Rough figures, taken from calculations and perturbed at random.

With approximate hybrid DFT (HSE06), the Eb (> 0 is attractive) for neutral defects for C on O's site next to Sn on Ga's site in β-Ga2O3 (C2/m) is 1.5 eV.
Note that the approximate hybrid DFT (HSE06) Eb (> 0 is attractive) for neutral defects for a hydrogen interstitial next to a molybdenum vacancy in 2H-molybdenum(IV) sulfide (P6_3/mmc, No. 194) is about 2.49 eV.
In approximate hybrid DFT (HSE06), the Eb (> 0 is attractive) for neutral defects associated with a nitrogen atom occupying an oxygen lattice site next to a fluorine atom occupying an oxygen lattice site in monoclinic hafnium dioxide (P2_1/c, No. 14) is about 4.79 eV.
Turning to a titanium atom occupying an indium lattice site next to a tin atom occupying an indium lattice site in bixbyite indium sesquioxide, the approximate hybrid DFT (HSE06) Eb (> 0 is attractive) for neutral defects amounts to -0.17 eV.
The approximate hybrid DFT (HSE06) data give the Eb (> 0 is attractive) for neutral defects for a nitrogen–gallium divacancy in gallium(III) nitride (GaN) as about 4.41 eV.
